Calculated results with some random noise added

approximate HSE06 gives interstitial argon diffusion in WS2 (P63/mmc) (bulk 2H, charge 0) (remark: r2SCAN's barrier changed by -0.38 eV from the smaller supercell to the larger, so it may not be converged in the cell's size) a rate-limiting migration barrier (within the (0 0 1) plane) of 0.98 eV.

approximate r2SCAN predicts that H migration by the interstitial mechanism in ZnTe (F-43m) (zinc-blende, charge +1) has a migration energy (in all three dimensions) of 0.58 eV.

approximate r2SCAN gives interstitial H [+1] in θ-Al2O3 a diffusion barrier (along [0 1 0]) of 0.38 eV.

approximate HSE06 predicts that Zn interstitial carrying total charge 0 in bixbyite Sc2O3 has a migration barrier (in all three dimensions) of 0.83 eV.